Learned estimates of DFT results for possibly hypothetical materials (not calculations):

Sm3Mg2Al (space group P4/mmm) by ML-r2SCAN → unscreened free-electron (Drude) plasma energy 2.77 eV
Mg<sub>2</sub>Sn (space group Fm-3m) by ML-r2SCAN → F<sub>vib</sub> including zero-point energy at 100 K 27.0 meV/atom